Machine-learning estimates, not calculations

Within ML-r²SCAN+rVV10, NaH(100)/LiC(101) is found to have a work per unit area to separate the interface into two free surfaces of 0.46 J/m². Co2FeAl(100)/Ir(110) was studied in ML-r²SCAN+rVV10, where its work per unit area to separate the interface into two free surfaces equals 5.17 J/m². Y2Si2O7(110)/NaLuS2(0001) was studied in ML-r²SCAN+rVV10, where its work per unit area to separate the interface into two free surfaces equals 0.69 J/m². Within ML-r²SCAN+rVV10, Nb(110)/Ta4N5(100) is found to have a work per unit area to separate the interface into two free surfaces of 3.79 J/m². Pd(111)/ScTe(10-10) was studied in ML-r²SCAN+rVV10, where its work per unit area to separate the interface into two free surfaces equals 1.94 J/m². Within ML-r²SCAN+rVV10, Ag(100)/Ta4N5(100) is found to have a work per unit area to separate the interface into two free surfaces of 1.71 J/m². Im-3m Fe(110) on I41/amd TbVO4(100) was studied in ML-r²SCAN+rVV10 (remark: this method failed a lab check: work of separation), where its work per unit area to separate the interface into two free surfaces equals 1.43 J/m². Within ML-r²SCAN+rVV10, Nb2B3(010)/Au(100) is found to have a work per unit area to separate the interface into two free surfaces of 3.46 J/m². Within ML-r²SCAN+rVV10, CoSi(100)/TiW(100) [bcc (100)] is found to have a work per unit area to separate the interface into two free surfaces of 4.64 J/m². rhombohedral LaAlO3(01-12)/CuCl(100) was studied in ML-r²SCAN+rVV10, where its work per unit area to separate the interface into two free surfaces equals 1.54 J/m². Hf3Al3C5(0001)/Ti6O(0001) was studied in ML-r²SCAN+rVV10, where its work per unit area to separate the interface into two free surfaces equals 3.31 J/m². LaZn(110)/Ti2N(210) was studied in ML-r²SCAN+rVV10, where its work per unit area to separate the interface into two free surfaces equals 2.39 J/m². Within ML-r²SCAN+rVV10, SrAu2O4(110)/CaI2(0001) is found to have a work per unit area to separate the interface into two free surfaces of 0.51 J/m². TaB(001)/KCl(110) was studied in ML-r²SCAN+rVV10 (remark: this method failed a lab check: work of separation), where its work per unit area to separate the interface into two free surfaces equals 0.78 J/m². Within ML-r²SCAN+rVV10, CdP2(010)/polar orthorhombic ZrO2(100) is found to have a work per unit area to separate the interface into two free surfaces of 0.62 J/m². Within ML-r²SCAN+rVV10, the Al(001)/α-MoB-type WB(112) interface (remark: this method has passed no lab check, and failed one on pairs that react) is found to have a reversible work per unit area to separate the interface into two free surfaces of 3.02 J/m².